Surrogate-model predictions

Compound & Theory & Remark & Ideal work of separation [J/m^2] \\
\hline
tetragonal Sn (100) on a tetragonal CsN$_3$ (110) substrate & ML-predicted r2SCAN+rVV10 & this method failed a lab check: work of separation & 0.11 \\
C40 TaGe$_2$ (0001) on a hexagonal LaGa$_2$ (0001) substrate & ML-predicted r2SCAN+rVV10 & - & 2.66 \\